Properties predicted by machine learning for materials that may not exist (not simulated directly):

- SrLaAlS₄ in #11: ML-r2SCAN (remark: without LO-TO splitting) highest zone-center phonon frequency 478 cm-1
- Y4In4Si7P in P-6m2: ML-r2SCAN plasma frequency 3.73 eV
- Li6MoN4 in P42/nmc, at 300 K: ML-r2SCAN isotopically pure lattice thermal conductivity 9.5 W/(m K)
- KCu2Se2 in I4/mmm: ML-r2SCAN formation energy -0.62 eV/atom